Compound & Space group & System & Theory & Remark & Defect formation energy at mid-gap [eV] \\
\hline
CsK2Sb & Fm-3m & Eu on Sb's site, in the growth that favours it most & ML-r²SCAN+rVV10 with HSE06 band edges & further charges may be stable & 1.5 \\